Learned estimates of DFT results for known or invented materials (not simulated directly):

Task: estimate the ML-r2SCAN meta-GGA result for the (113) surface of NiCu2Zn3 (P4/mmm).
Answer: E_surf 1.55 J m⁻²

Task: estimate the ML-r2SCAN+rVV10 with HSE06 band edges result for the CoSi2(111)/1L PdS2 contact (remark: this method failed a lab check).
Answer: electron barrier height 0.76 eV

Task: estimate the ML-r2SCAN meta-GGA result for a-Si0.47S0.29Ag0.19Ga0.05 (remark: a learned potential made the glass).
Answer: ε(0) 16.3

Task: estimate the ML-r2SCAN meta-GGA result for the (20-21) surface plane of trigonal Ga2MgGe2 (P-3m1).
Answer: vacuum work function 4.10 eV

Q: What does ML-r2SCAN+rVV10 with HSE06 band edges give for the hexagonal MoTe2(0001)/tetragonal HgCdTe2(100) [zincblende (110)] heterojunction?
A: The VBM of MoTe2 relative to HgCdTe2 is 0.00 eV.

Q: What does ML-r2SCAN meta-GGA give for the Cu3Pt–a-SiO2 interface (remark: a learned potential made the glass)?
A: The unrelaxed W_sep is 0.54 J m⁻².

Task: estimate the ML-r2SCAN meta-GGA result for K2RbNa6Al3H18 (P-1).
Answer: bulk modulus 21.3 GPa

Task: estimate the ML-r2SCAN+rVV10 with HSE06 band edges result for hexagonal Mg(10-11)/cubic NaF(100) (remark: this method failed a lab check).
Answer: electron barrier height 2.01 eV

Task: estimate the ML-r2SCAN meta-GGA result for AlIn on amorphous HfO2 (remark: a learned potential made the glass; this method failed a lab check).
Answer: effective work function of the metal on the dielectric 3.60 eV

Task: estimate the ML-r2SCAN with HSE06 band edges result for boron incorporated on the silicon sublattice in wurtz-stannite MgCu2SiS4 (remark: further charges may be stable).
Answer: acceptor ionization energy (0/-) 0.31 eV

Q: What does ML-r2SCAN meta-GGA give for amorphous calcium boron oxynitride (Ca0.84B0.16O0.146N0.623) (remark: a learned potential made the glass)?
A: The ε(0) is 14.1.

Q: What does ML-r2SCAN+rVV10 with HSE06 band edges give for the rhombohedral Bi2Se3(0001)/rhombohedral Bi2Te3(0001) heterojunction?
A: The VBM of Bi2Se3 relative to Bi2Te3 is -0.38 eV.

Q: What does ML-r2SCAN+rVV10 with HSE06 band edges give for Pd(001) on Al2O3(100) (β-gallia structure)?
A: The electron barrier height is 3.07 eV.

Task: estimate the ML-r2SCAN meta-GGA result for rhombohedral PbSr2Li6O6 (R-3).
Answer: lattice contribution to the thermal conductivity at 300 K (directional average, single isotope per element, r2SCAN + BTE) 2.22 W/m-K

Task: estimate the ML-r2SCAN+rVV10 with HSE06 band edges result for the rhombohedral BaSnF6(11-20)/cubic CaTe(100) heterojunction.
Answer: VBM of BaSnF6 relative to CaTe -6.59 eV

Q: What does ML-r2SCAN meta-GGA give for monoclinic V2Cr3TlS8 (C2/c)?
A: The average linear thermal expansivity at T = 300 K is 11.9 ×10⁻⁶ K⁻¹.